Compound	Method	Remark	Valence offset (film less substrate) [eV]
Cu2CdSnS4(001) [I-42m] deposited on NaHoS2(0001) [R-3m]	ML-r²SCAN+rVV10 with HSE06 band edges	4f levels left out	0.12
Ca3PN(110) [Pm-3m] deposited on CuGaSe2(110) [I-42d]	ML-r²SCAN+rVV10 with HSE06 band edges	-	0.74
HfO2(010) [Pbca] deposited on WS2(0001) [P63/mmc]	ML-r²SCAN+rVV10 with HSE06 band edges	-	-3.06
P-3m1 La2O3(01-11) on Pn-3m Cu2O(110)	ML-r²SCAN+rVV10 with HSE06 band edges	-	-1.81
Fm-3m SnF3(100) on P42/mnm FeF2(001)	ML-r²SCAN+rVV10 with HSE06 band edges	-	-1.47
PrScO3(100) [Pnma] deposited on AlInP2(100) [P-4m2] [zincblende (110)]	ML-r²SCAN+rVV10 with HSE06 band edges	4f levels left out	-2.55
ZrO2(001) [P42/nmc] deposited on LaAlO3(110) [Pm-3m]	ML-r²SCAN+rVV10 with HSE06 band edges	-	-0.50
MoTe2(0001) [P63/mmc] deposited on GaAs(110) [F-43m]	ML-r²SCAN+rVV10 with HSE06 band edges	-	0.02
GaN(110) [F-43m] deposited on Bi2O2Se(103) [I4/mmm]	ML-r²SCAN+rVV10 with HSE06 band edges	-	-0.71
ScAlN2(010) [Pmc21] [wurtzite (10-10)] deposited on CsO(010) [Immm]	ML-r²SCAN+rVV10 with HSE06 band edges	-	-0.07
I41/amd Mg2NF(101) on R3m MoS2(0001)	ML-r²SCAN+rVV10 with HSE06 band edges	-	0.36
ScF3(110) [Pm-3m] deposited on LaGaO3(100) [Pnma]	ML-r²SCAN+rVV10 with HSE06 band edges	-	-3.00
TlSbTe2(11-20) [R-3m] deposited on K3As(0001) [P63/mmc], lattice match 2	ML-r²SCAN+rVV10 with HSE06 band edges	-	0.02
F-43m InAs(100) on I4/mmm KAgO(110)	ML-r²SCAN+rVV10 with HSE06 band edges	-	1.95
TiS3(10-1) [P21/m] deposited on GaGeTe(0001) [R-3m], lattice match 2	ML-r²SCAN+rVV10 with HSE06 band edges	-	-0.66
KAuO2(010) [Pmmm] deposited on Bi4Ge3O12(100) [I-43d]	ML-r²SCAN+rVV10 with HSE06 band edges	-	1.86